Wherever a method is named below, the value is a machine-learned estimate of what it would give, not a calculation or measurement. Some random noise has been added.

According to surrogate DFT-HSE06, the binding energy of the complex (neutral defects, energy released on pairing) for F on O's site next to H on O's site in cubic Y2O3 (Ia-3) equals 2.3 eV.
The value we adopt for the surrogate DFT-HSE06 binding energy (positive if they attract) (between neutral defects) of the V_W-Co_i complex in 2H-tungsten diselenide (P63/mmc) is about 3.3 eV.
Surrogate DFT-HSE06 | a nearest-neighbor Cu<sub>N</sub>–F<sub>O</sub> pair in sinoite (disilicon dinitride oxide) | binding energy (positive if they attract) (between neutral defects) | about 3.39 eV
For the relaxed work of separation (cost per unit area of detaching the film, with the impurity on the more favourable face) of an interface holding sulfur at 4.9 atoms per nm² between CuAu (101) and Ru-ended RuSi (111) (remark: not checked against measurements), surrogate DFT-r2SCAN yields 0.8 J/m2.
This section concerns a defect pair of Fe incorporated on the Ge sublattice and the B interstitial (Fe_Ge–B_i) in zinc-blende SiGe (alloy in an ordered configuration), whose binding energy (positive if they attract) (between neutral defects) in surrogate DFT-HSE06 is about 3.00 eV.
The predicted complex binding energy for neutral defects (isolated defects minus complex) for the complex formed by a substitutional chromium impurity and a substitutional chromium impurity in diamond-cubic germanium, using surrogate DFT-HSE06, is 2.3 eV.
Within the surrogate DFT-r2SCAN approximation, the work of adhesion (energy per area to part the interface into relaxed surfaces, leaving the impurity where the energy is lower) for Sb (0001) on Ta2O5 (100) with 5.6 titanium atoms per square nanometre where the two meet (remark: not checked against measurements) takes the value 0.7 J/m2.
When the Ir (111)/Ti-ended Ti5Si3 (10-11) interface with 7.4e14 chromium atoms per square centimetre (remark: not checked against measurements) is treated with surrogate DFT-r2SCAN, the interfacial work of separation is 4.82 J/m2.
Entry for an extra chromium atom between lattice sites where Hf4CuSi4 (relaxed from COD 7213544) meets Si (001) (remark: an idealized interface): surrogate DFT-r2SCAN interface segregation energy = -2.42 eV.
System: Re on Si's site next to Te on O's site in HfSiO4 (I41/amd); functional: surrogate DFT-HSE06; binding energy (positive if they attract) (between neutral defects): 2.20 eV.
Modelling the W interstitial complexed with the Mn interstitial in corundum (aluminium oxide) with surrogate DFT-HSE06, one finds that the binding energy (positive if they attract) (between neutral defects) is 0.36 eV.
